Estimated by a model fitted to DFT

Crystal & Space group & Case & Theory & Remark & Result \\
\hline
beta-Ga2O3 & - & defect pair of a Lu-for-Ga substitution and the vanadium interstitial & estimated DFT-HSE06 & shallow levels aren't counted & donor level (1+/0) below Ec 0.28 eV \\
Si & - & (N_Si–Na_i) defect complex & ML-predicted DFT-HSE06 & shallow levels aren't counted & donor level (1+/0) below Ec 1.07 eV \\
theta-Al2O3 & - & defect pair of the C interstitial and the vanadium interstitial & estimated DFT-HSE06 & shallow levels aren't counted & double donor level (2+/1+) below Ec 3.78 eV \\
4H-SiC & - & (S_Si–Ni_i) defect complex & estimated DFT-HSE06 & shallow levels aren't counted & double donor level (2+/1+) below Ec 1.68 eV \\
zinc-blende SiGe & F-43m & Br on Ge's site next to interstitial Li, an ordered alloy & surrogate DFT-HSE06 & shallow levels aren't counted & donor level (1+/0) below Ec 0.49 eV \\
monoclinic ordered Hf0.5Zr0.5O2 & Pc & (Ga_Hf–P_Hf) defect complex, an ordered alloy & ML-DFT-HSE06 & shallow levels aren't counted & transition level (2−/4−) below Ec 0.49 eV \\
bixbyite In2O3 & - & (Hf_In–Sr_In) defect complex & estimated DFT-HSE06 & shallow levels aren't counted & donor level (1+/0) below Ec 2.26 eV \\
alpha-quartz SiO2 & P3221 & Fe on Si's site next to interstitial Cr & ML-estimated DFT-HSE06 & shallow levels aren't counted & donor level (1+/0) below Ec 4.08 eV \\
GaN & - & (V_Ga–Be_i) defect complex & ML-predicted DFT-HSE06 & shallow levels aren't counted & double donor level (2+/1+) below Ec 3.18 eV \\
baddeleyite-type HfO2 & - & (Re_Hf–Sr_Hf) defect complex & estimated DFT-HSE06 & shallow levels aren't counted & transition level (3+/1+) below Ec 5.21 eV \\
alpha-quartz GeO2 & P3121 & (P_Ge–Sr_Ge) defect complex & ML-estimated DFT-HSE06 & shallow levels aren't counted & double donor level (2+/1+) below Ec 4.82 eV \\
beta-Si3N4 & P63/m & Ba on Si's site next to interstitial N & ML-predicted DFT-HSE06 & shallow levels aren't counted & donor level (1+/0) below Ec 4.41 eV \\